Machine-learning estimates, not calculations

| Compound | Symmetry | System | Method | Remark | Result |
|---|---|---|---|---|---|
| 4H-SiC | - | Au_Si-V_Si complex | surrogate HSE06 | - | complex binding energy, Au_Si(+1) + v_Si(0) → Au_Si–v_Si(+1) 1.19 eV |
| β-Si3N4 | P63/m | complex of substitutional C on the N sublattice and Na substituting for Si | estimated HSE06 | - | binding energy for C_N(+1) + Na_Si(-1) → C_N–Na_Si(0) 2.61 eV |
| zinc-blende ZnS | - | interstitially diffusing W carrying total charge +2 | surrogate r2SCAN | - | energy barrier for diffusion (excluding formation) 1.21 eV |
| ceria (CeO2) | - | phosphorus replacing cerium neighboring an interstitial vanadium atom | ML-predicted HSE06 | shallow levels aren't counted | transition level ε(2+/0) measured from the VBM 2.6 eV |